crystal & space group & system & method & γ_surf [J/m^2] \\
\hline
La3As2Te(001) surface & I4/mmm, tetragonal & - & ML-DFT-r2SCAN & 0.53 \\
FeAsO4(100) surface & I41/amd, tetragonal & - & ML-r²SCAN+U & 0.53 \\
CaLa5Zr6(10-1) surface & C2/m, monoclinic & - & ML-DFT-r2SCAN & 0.88 \\
SmSiO(10-17) surface & R-3m, rhombohedral & - & ML-DFT-r2SCAN & 1.02 \\
Sc7Al3Ir2 & Cmmm & (111) surface & ML-DFT-r2SCAN & 1.48 \\
Rb3BiO3(201) surface & P213, cubic & - & ML-r²SCAN+rVV10 & 0.42 \\
La5RhZn4 & P4/mmm & (112) surface & ML-DFT-r2SCAN & 0.90 \\
YCrAs2S2(100) surface & P21/c, monoclinic & - & ML-r²SCAN+rVV10 & 0.74 \\
AlGa3SiNiAs6 & P-1 & (1-10) surface & ML-DFT-r2SCAN & 0.76 \\
Y2Zr2Ru3 & C2/m & (20-1) surface & ML-DFT-r2SCAN & 1.46 \\
LaYSb2Se6(102) surface & P-4, tetragonal & - & ML-r²SCAN+rVV10 & 0.50 \\
RbP6(100) surface & Pm-3m, cubic & - & ML-DFT-r2SCAN & 0.14 \\
Ru2SbTe3(012) surface & Pm, monoclinic & - & ML-DFT-r2SCAN & 0.86 \\
Y3Mg & Immm & (114) surface & ML-DFT-r2SCAN & 1.02 \\
La2CoAlO6(01-15) surface & R-3, rhombohedral & - & ML-r²SCAN+U & 1.67 \\
Ba2Ga2Se5(111) surface & Pbca, orthorhombic & - & ML-DFT-r2SCAN & 0.42 \\
La4TiC4(10-1) surface & P-1, triclinic & - & ML-r²SCAN+rVV10 & 0.98 \\
Ta4Nb2C3As3(001) surface & C2/c, monoclinic & - & ML-DFT-r2SCAN & 1.49 \\
Y6As2PS3(001) surface & C2/m, monoclinic & - & ML-DFT-PBEsol & 1.22 \\
ScFe2BC & Cmcm & (010) surface & ML-DFT-PBEsol & 2.57 \\
BaSrY2Al2Ti2O12 & Cm & (001) surface & ML-DFT-r2SCAN & 1.35 \\
Pb6GeO8(10-10) surface & P63mc, hexagonal & - & ML-DFT-r2SCAN & 0.28 \\
Sc2CuZn & P4/mmm & (104) surface & ML-r²SCAN+rVV10 & 1.63 \\
Ta4Cr3(116) surface & I4/mmm, tetragonal & - & ML-DFT-r2SCAN & 2.87 \\